{"formula": "cubic Cu3VS4(100) covered by rhombohedral BaTiO3(11-20), lattice match 2", "xc": "ML-r²SCAN+rVV10 with HSE06 band edges", "valence offset (film less substrate) [eV]": -1.74}
{"formula": "orthorhombic BaZnF4(010) covered by cubic AgBr(100)", "xc": "ML-r²SCAN+rVV10 with HSE06 band edges", "valence offset (film less substrate) [eV]": 3.46}